These calculated values have been blurred a little, so none is exact

bixbyite In2O3 [Ia-3], Zr on In's site next to Zr on In's site by approximate HSE06 hybrid DFT => binding energy (positive = bound) for neutral pair from neutral constituents -0.03 eV
wurtzite gallium(III) nitride [No. 186], Sn<sub>Ga</sub>-H<sub>i</sub> associate by approximate HSE06 hybrid DFT => binding energy (positive = bound) for neutral pair from neutral constituents 1.77 eV
wurtzite zinc(II) oxide [No. 186], Cu<sub>Zn</sub>-N<sub>O</sub> associate by approximate HSE06 hybrid DFT (remark: the host may rearrange around N_O(+3)) => binding energy (positive = bound) for (Cu<sub>Zn</sub>-N<sub>O</sub>)<sup>+3</sup> formed from Cu<sub>Zn</sub><sup>0</sup> + N<sub>O</sub><sup>+3</sup> 0.97 eV
diamond-cubic Ge [Fd-3m], B on Ge's site next to interstitial H by approximate HSE06 hybrid DFT => binding energy (positive = bound) for neutral pair from neutral constituents 1.58 eV
rutile germanium oxide, As<sub>Ge</sub>-N<sub>O</sub> associate by approximate HSE06 hybrid DFT (remark: As_Ge–N_O(+4) has rearranged away from the named sites; As_Ge–N_O(+4) may not be converged) => binding energy (positive = bound) for (As<sub>Ge</sub>-N<sub>O</sub>)<sup>+4</sup> formed from As<sub>Ge</sub><sup>+1</sup> + N<sub>O</sub><sup>+3</sup> -0.33 eV
cubic scandium(III) oxide [No. 206], Si<sub>Sc</sub>-V<sub>O</sub> associate by approximate HSE06 hybrid DFT => binding energy (positive = bound) for (Si<sub>Sc</sub>-V<sub>O</sub>)<sup>-3</sup> formed from Si<sub>Sc</sub><sup>-1</sup> + V<sub>O</sub><sup>-1</sup> + e⁻ 1.65 eV
BeO [P63mc], K migration by the interstitial mechanism, wurtzite, charge +1 by approximate HSE06 hybrid DFT => migration barrier in the (0 0 1) plane 1.34 eV
wurtzite aluminium nitride, Be<sub>Al</sub>-Ge<sub>Al</sub> associate by approximate HSE06 hybrid DFT => binding energy (positive = bound) for (Be<sub>Al</sub>-Ge<sub>Al</sub>)<sup>0</sup> formed from Be<sub>Al</sub><sup>-1</sup> + Ge<sub>Al</sub><sup>+1</sup> 0.59 eV
beta-gallia, Be<sub>Ga</sub>-F<sub>O</sub> associate by approximate HSE06 hybrid DFT => transition level ε(+1/0) measured from the VBM 0.97 eV
4H-SiC [P63mc], Cl on C's site next to Si on C's site by approximate HSE06 hybrid DFT => binding energy (positive = bound) for (Cl<sub>C</sub>-Si<sub>C</sub>)<sup>+3</sup> formed from Cl<sub>C</sub><sup>+3</sup> + Si<sub>C</sub><sup>0</sup> 0.4 eV
bulk 2H-tungsten disulphide [No. 194], P diffusing interstitially, -1 charge state by approximate HSE06 hybrid DFT => migration barrier in the (0 0 1) plane 2.24 eV
magnesia [No. 225], B<sub>Mg</sub>-Li<sub>Mg</sub> associate by approximate HSE06 hybrid DFT => transition level ε(0/−1) measured from the VBM 6.15 eV
elemental silicon-I, F<sub>i</sub>-F<sub>i</sub> associate by approximate HSE06 hybrid DFT => binding energy (positive = bound) for (F<sub>i</sub>-F<sub>i</sub>)<sup>0</sup> formed from F<sub>i</sub><sup>-1</sup> + F<sub>i</sub><sup>+1</sup> 1.46 eV
m-hafnium dioxide, La<sub>Hf</sub>-Mg<sub>Hf</sub> associate by approximate HSE06 hybrid DFT (remark: the host may rearrange around La_Hf–Mg_Hf(+2); the host may rearrange around La_Hf–Mg_Hf(0)) => transition level ε(+2/0) measured from the VBM 0.01 eV
α-quartz SiO2 [P3221], Hf on Si's site next to Mg on Si's site by approximate HSE06 hybrid DFT => binding energy (positive = bound) for E<sub>F</sub> at midgap 0.01 eV
HfZrO4 [Pc], Al on Hf's site next to La on Hf's site, an ordered alloy by approximate HSE06 hybrid DFT => binding energy (positive = bound) for (Al<sub>Hf</sub>-La<sub>Hf</sub>)<sup>-2</sup> formed from Al<sub>Hf</sub><sup>-1</sup> + La<sub>Hf</sub><sup>-1</sup> 0.53 eV
β-trisilicon tetranitride, H<sub>i</sub>-H<sub>i</sub> associate by approximate HSE06 hybrid DFT => binding energy (positive = bound) for (H<sub>i</sub>-H<sub>i</sub>)<sup>-2</sup> formed from H<sub>i</sub><sup>-1</sup> + H<sub>i</sub><sup>-1</sup> -1.05 eV
α-Al2O3 [R-3c], Si on Al's site next to Ti on Al's site by approximate HSE06 hybrid DFT => transition level ε(−1/−2) measured from the VBM 7.2 eV
zinc-blende GaAs [F-43m], As vacancy by approximate HSE06 hybrid DFT (remark: v_As can rearrange into a lower defect) => transition level ε(+3/+1) measured down from the CBM 1.18 eV
hexagonal boron nitride [No. 194], As diffusing interstitially, -1 charge state by approximate r2SCAN meta-GGA => migration barrier in the (0 0 1) plane 0.89 eV
2H-WSe2 [P63/mmc], O on Se's site next to interstitial H by approximate HSE06 hybrid DFT => binding energy (positive = bound) for (O<sub>Se</sub>-H<sub>i</sub>)<sup>-1</sup> formed from O<sub>Se</sub><sup>0</sup> + H<sub>i</sub><sup>0</sup> + e⁻ 0.06 eV
zinc-blende ZnSe [No. 216], In<sub>Zn</sub>-V<sub>Zn</sub> associate by approximate HSE06 hybrid DFT (remark: the host may rearrange around In_Zn–v_Zn(+1)) => transition level ε(+1/0) measured from the VBM 0.32 eV
Nb [Im-3m], Ga migration by the vacancy mechanism, bcc, on Nb's site, paired with a vacancy of Nb by approximate r2SCAN meta-GGA => migration barrier in all three dimensions 1.11 eV
monoclinic ZrO2 [P21/c], Sr on Zr's site next to interstitial H by approximate HSE06 hybrid DFT (remark: the host may rearrange around Sr_Zr–H_i(+2); a lower state of Sr_Zr–H_i(+2) may be missing; the host may rearrange around Sr_Zr–H_i(+1)) => transition level ε(+2/+1) measured from the VBM 0.46 eV
indium gallium zinc oxide [No. 10], Hf<sub>In</sub>-O<sub>i</sub> associate, compositionally ordered alloy by approximate HSE06 hybrid DFT => binding energy (positive = bound) for (Hf<sub>In</sub>-O<sub>i</sub>)<sup>-1</sup> formed from Hf<sub>In</sub><sup>+1</sup> + O<sub>i</sub><sup>-2</sup> 1.13 eV
rhombohedral perovskite lanthanum aluminum oxide, N<sub>O</sub>-N<sub>O</sub> associate by approximate HSE06 hybrid DFT => binding energy (positive = bound) for E<sub>F</sub> at the VBM -0.02 eV
rutile SnO2 [P42/mnm], Sb on Sn's site next to Zn on Sn's site by approximate HSE06 hybrid DFT => binding energy (positive = bound) for (Sb<sub>Sn</sub>-Zn<sub>Sn</sub>)<sup>+2</sup> formed from Sb<sub>Sn</sub><sup>+1</sup> + Zn<sub>Sn</sub><sup>+1</sup> 0.03 eV
rock-salt titanium monocarbide [No. 225], Ti-vacancy-assisted migration of Ti-site Cr by approximate r2SCAN meta-GGA (remark: The search reached its limit of time before it had tried every likely hop, so a lower path is likelier than usual; The C atoms round a vacancy of Ti can bond to each other in many ways, of which a search meets only some) => migration barrier in all three dimensions 6.79 eV
zinc-blende indium(III) phosphide, Be<sub>In</sub>-V<sub>In</sub> associate by approximate HSE06 hybrid DFT (remark: Be_In–v_In can rearrange into a lower defect; v_In can rearrange into a lower defect) => binding energy (positive = bound) for (Be<sub>In</sub>-V<sub>In</sub>)<sup>-3</sup> formed from Be<sub>In</sub><sup>-1</sup> + V<sub>In</sub><sup>-2</sup> -0.25 eV
rutile titania [No. 136], Pt diffusing interstitially, +2 charge state by approximate HSE06 hybrid DFT => E<sub>m</sub> along [0 0 1] 1.19 eV
zinc-blende gallium(III) antimonide [No. 216], Zn diffusing interstitially, neutral by approximate r2SCAN meta-GGA (remark: At the lowest form or the saddle a carrier is only weakly bound, and spreads over much of the supercell) => migration barrier in all three dimensions 1.16 eV
hexagonal La2O3 [P-3m1], N on O's site next to Sr on La's site by approximate HSE06 hybrid DFT (remark: N_O–Sr_La(+6) may not be converged; the host may rearrange around N_O–Sr_La(+4); N_O–Sr_La(+4) may not be converged) => transition level ε(+6/+4) measured from the VBM 0.25 eV